Approximate values from a learned model

Crystal & Method & Remark & Dens. [g/cc] \\
\hline
Fe–Cu–La metallic glass (80 at.% Fe, 10 at.% Cu and 10 at.% La) & ML-r2SCAN meta-GGA & a learned potential made the glass & 7.4 \\
a-Hf$_{0.42}$Zr$_{0.31}$Al$_{0.18}$Si$_{0.09}$O$_{1.91}$ & ML-r2SCAN+rVV10 & a learned potential made the glass & 6.6 \\
a-La$_{0.48}$Sr$_{0.39}$Mg$_{0.13}$O$_{1.24}$ & ML-r2SCAN+rVV10 & a learned potential made the glass & 5.2 \\
amorphous Hf59Sr41 & ML-r2SCAN meta-GGA & a learned potential made the glass & 7.2 \\
a-B$_{0.52}$Si$_{0.39}$Ti$_{0.09}$O$_{1.74}$ & ML-r2SCAN+rVV10 & a learned potential made the glass & 2.1 \\
a-In$_{0.35}$Al$_{0.3}$Zr$_{0.18}$P$_{0.17}$O$_{1.76}$ & ML-r2SCAN+rVV10 & a learned potential made the glass & 4.8 \\
a-Ge–Sb–S (10 at.% Ge, 10 at.% Sb and 80 at.% S) & ML-r2SCAN+rVV10 & a learned potential made the glass & 2.7 \\
a-Li$_{0.66}$Si$_{0.28}$Zr$_{0.06}$O$_{1.01}$ & ML-r2SCAN+rVV10 & a learned potential made the glass & 2.7 \\
a-Hf$_{0.53}$Al$_{0.36}$La$_{0.11}$O$_{1.765}$ & ML-r2SCAN+rVV10 & a learned potential made the glass & 7.2 \\
Co$_{0.61}$In$_{0.22}$Y$_{0.17}$ metallic glass & ML-r2SCAN meta-GGA & a learned potential made the glass & 7.6 \\
amorphous As21Ge9Se57Te13 & ML-r2SCAN+rVV10 & a learned potential made the glass & 4.5 \\
a-B$_{0.45}$Si$_{0.37}$Hf$_{0.18}$O$_{1.775}$ & ML-r2SCAN+rVV10 & a learned potential made the glass & 3.3 \\
a-Ga$_{0.1}$Ge$_{0.1}$Se$_{0.66}$S$_{0.14}$ & ML-r2SCAN+rVV10 & a learned potential made the glass & 4.0 \\
amorphous In47Sn24Ga20Co9 oxide & ML-r2SCAN+rVV10 & a learned potential made the glass & 6.5 \\
amorphous Fe72P20Nb8 & ML-r2SCAN meta-GGA & a learned potential made the glass & 7.2 \\
a-Ba–B–Al–O (24.7 at.% Ba, 10.8 at.% B, 9.4 at.% Al and 55.1 at.% O) & ML-r2SCAN+rVV10 & a learned potential made the glass & 4.6 \\